Learned estimates of DFT results for known or invented materials (not simulated directly).

[ML-r²SCAN] NiSi2 on 4H-SiC(000-1): specific interfacial energy = 1.54 J/m²
[ML-r²SCAN] a-Si0.66Sr0.34O1.66 (remark: a learned potential made the glass): formation energy = -3.07 eV/atom
[ML-r²SCAN] Sc2Ru5AlB2 (space group P4/mbm): heat of formation = -0.63 eV/atom
[ML-r2SCAN+rVV10 with HSE06 band edges] ordered GeSe0.5S0.5 (space group #26), In incorporated on the Ge sublattice (In(Ge)) (remark: further charges may be stable): (+1/0) level relative to the valence band maximum = 0.42 eV
[ML-r2SCAN on a learned potential's paths] C13H10N4O (space group #2), vacancy-mediated O self-diffusion, ion charge: -2, path: the easiest: Em = 1.24 eV
[ML-r2SCAN+rVV10 with HSE06 band edges] film of TiC(100) [Fm-3m] on Cu2GeS3(010) [Cc] (remark: this method failed a lab check): n-type barrier height = 0.54 eV
[ML-r2SCAN+rVV10] I4/m Nb5Se4(110) on P63/mmc MoTe2(0001) (remark: this method failed a lab check): work of separation per unit area = 0.48 J/m²
[ML-r2SCAN, quasi-harmonic to first order] Mg3GaB (space group #221): mean linear thermal expansion coefficient at 300 K from r2SCAN = 16.0 10⁻⁶/K